ML-r²SCAN+rVV10 predicts that triclinic LuYCaSe4 [P-1] has a hole eff. mass of 0.7 m_e.

an ML model of a dielectric-dependent hybrid + SOC gives the junction between YInO3 and LaLu0.25Sc0.75O3, (001) orientation, at the in-plane lattice constant of SrZrO3 (remark: this method failed a lab check) a band offset CBM(LaSc0.75Lu0.25O3) − CBM(YInO3) of 1.5 eV.

ML-r2SCAN meta-GGA gives BaGaSiH [P3m1] a static dielectric constant ε0 of 20.

ML-r²SCAN+rVV10 with HSE06 band edges gives F-43m BeSe(110)/P63/mmc InGaO3(0001) a band offset VBM(BeSe) − VBM(InGaO3) of 2.7 eV.

ML-r²SCAN+rVV10 with HSE06 band edges predicts that Ni(111)/CaTiO3(001) has a Schottky barrier height for electrons of 0.3 eV.

ML-HSE06 + SOC predicts that the junction between In0.375Ga0.625As0.0625Sb0.9375 and Al0.875In0.125Sb, (110) orientation, at the in-plane lattice constant of ZnTe (remark: this method failed a lab check) has a band offset VBM(In0.375Ga0.625As0.0625Sb0.9375) − VBM(In0.125Al0.875Sb) of 0.4 eV.

ML-r2SCAN meta-GGA gives orthorhombic Sn3Fe6In2Al6O24 [Ama2] a hole eff. mass of 22 m_e.

ML-r2SCAN meta-GGA predicts that tetragonal Mo2VTi2 [I4/mmm] has a G-modulus of 46 GPa.